Surrogate-model predictions

crystal  symmetry  system  functional  remark  result
cubic Sc2O3  Ia-3  Si_Sc substitutional defect directly beside one Cl atom in place of a host O atom  surrogate HSE06  shallow levels aren't counted  energy of the +4/+2 transition below the conduction band bottom 5.51 eV
bixbyite In2O3  -  S on O's site next to Ti on In's site  ML-predicted HSE06  shallow levels aren't counted  transition level below conduction band (+7/+5) 2.07 eV
alpha-quartz GeO2  P3121  complex of the Fe-on-Ge substitution and interstitial Cl at nearest-neighbour separation  ML-estimated HSE06  shallow levels aren't counted  0/-1 thermodynamic level below the CBM 1.34 eV
romarchite (SnO)  -  substitutional hafnium on the tin sublattice next to tungsten in place of one tin atom  surrogate HSE06  shallow levels aren't counted  +2/+1 thermodynamic level below the CBM 0.15 eV
InGaZnO4  P2/m  substitutional S on the O sublattice paired with Sn at a Ga site, an ordered alloy  ML-HSE06  shallow levels aren't counted  charge transition level (+3/+1) below the conduction band minimum 2.38 eV
zinc-blende CdTe  -  complex of a Br atom occupying a Te site and a W_Cd substitution  ML-estimated HSE06  shallow levels aren't counted  energy of the +1/0 transition below the conduction band bottom 0.04 eV
wurtzite ZnO  -  Cu_Zn-Cu_Zn pair  ML-estimated HSE06  shallow levels aren't counted  transition level below conduction band (+1/0) 2.3 eV
α-quartz SiO2  -  Ba substituting for Si next to the H_i defect  ML-estimated HSE06  shallow levels aren't counted  +2/+1 level below the conduction band minimum 7.51 eV
α-Al2O3  R-3c  one Na atom in place of a host Al atom and C on the Al sublattice on neighbouring sites  ML-HSE06  shallow levels aren't counted  ε(+2/+1) measured down from the conduction band edge 7.67 eV